Learned estimates of DFT results for real and hypothetical materials:

| Compound | Symmetry | Method | Elastic constant (C13) [GPa] |
|---|---|---|---|
| Li7V5O12 | C2/m | ML-r2SCAN+U | 59 |
| Sc4AlPt | C2/c | ML-r²SCAN | 55 |
| Se5Ir | C2/m | ML-r²SCAN | 26 |
| Zr7MnVAs8Os7 | P3m1 | ML-r²SCAN | 130 |
| Nb2CaScO6 | Pc | ML-r2SCAN+U | 130 |
| Pb2TeF2 | I4/mmm | ML-r²SCAN | 37 |
| Sr2La4MgSn7O23 | C2/m | ML-r²SCAN | 99 |
| Ca2FePt4Al3 | P-4m2 | ML-r²SCAN | 105 |
| Hg3CaGe2O6 | P-3m1 | ML-r²SCAN | 36 |
| BaSr2Ga6 | P6/mmm | ML-r²SCAN | 23 |
| Bi2FeO5 | P4/nmm | ML-r2SCAN+U | 76 |
| BaCaMnTe3 | Cmcm | ML-r2SCAN+rVV10 | 20 |
| CaSnF6 | R-3 | ML-r²SCAN | 8 |
| La2RuInC | P4/mmm | ML-r²SCAN | 47 |
| Rh2NiSb | I4/mmm | ML-r²SCAN | 170 |
| Pt8Ga | I4/mmm | ML-r²SCAN | 228 |